Neither calculated nor measured, every value below is a machine-learned model's estimate of what the named method would find. Some random noise has been added.

Property: E<sub>bind</sub> (positive if bound) for neutral pair from neutral constituents; system: a W–Cd defect pair (W<sub>Zr</sub>–Cd<sub>Zr</sub>) in ordered Hf<sub>0.5</sub>Zr<sub>0.5</sub>O<sub>2</sub> (Pc, an ordered alloy); ML-HSE06 hybrid DFT value: about 1.9 eV.
[ML-HSE06 hybrid DFT] The binding energy of the complex (neutral defects, positive means attraction) for a Zn interstitial defect adjacent to a Na interstitial defect in rutile (TiO₂) is 0.7 eV.
The predicted E_bind for neutral defects (isolated defects minus complex) for Niᵢ–Moᵢ in InP, using ML-HSE06 hybrid DFT, is 1.07 eV.
We consider As on Te's site next to interstitial Ti in zinc-blende CdTe (F-43m), for which the ML-HSE06 hybrid DFT complex binding energy (isolated defects minus complex) for neutral defects is about 2.59 eV.
Within ML-HSE06 hybrid DFT, the Eb (neutral pair from neutral constituents, positive if bound) for substitutional sulfur on the oxygen site adjacent to an interstitial cobalt atom (S_{O}–Co_{i}) in ferroelectric orthorhombic HfO2 comes to 0.41 eV.
Going by ML-HSE06 hybrid DFT, the binding energy (positive if they attract) (between neutral defects) for C on O's site next to interstitial Nb in α-quartz SiO2 (P3221) should be 6.8 eV.
Here the neutral-pair binding energy (positive when the pair is more stable than its separate neutral parts) for an extra Al atom on the monolayer directly beside P at a site normally held by Mo in ML MoTe₂ is given by ML-HSE06 hybrid DFT as about 3.5 eV.
The ML-HSE06 hybrid DFT value of the E$_{bind}$ (neutral pair from neutral constituents, energy released on pairing) for a rhenium substitutional on gallium adjacent to palladium at an interstitial site (Re$_{\mathrm{Ga}}$–Pd$_{\mathrm{i}}$) in zinc-blende GaAs is 0.62 eV.
[ML-HSE06 hybrid DFT] The binding energy (positive if they attract) (between neutral defects) for the Sb_O-Ni_i associate in A-lanthanum oxide is 4.01 eV.
For Sb on As's site next to Zr on In's site in CuAu-I ordered InGaAs2 (P-4m2, an ordered alloy), the binding energy E_b (positive if bound) for neutral pair from neutral constituents at the ML-HSE06 hybrid DFT level of theory is 0.1 eV.
The value we adopt for the ML-HSE06 hybrid DFT binding energy (> 0 is attractive) for neutral pair from neutral constituents of a Sc–Si defect pair (Sc(i)–Si(O)) in fluorite CeO2 is 1.37 eV.
The ML-HSE06 hybrid DFT result for the binding energy (positive if they attract) (between neutral defects) of the copper-sodium pair (Cu_i–Na_i) in tungstenite (WS2) (P63/mmc) is 0.8 eV.
Within the ML-HSE06 hybrid DFT approximation, the binding energy (neutral pair relative to its separate neutral parts, positive if bound) for substitutional Se on the S site immediately neighbouring an adsorbed Co atom in ML MoS₂ takes the value about 0.0 eV.
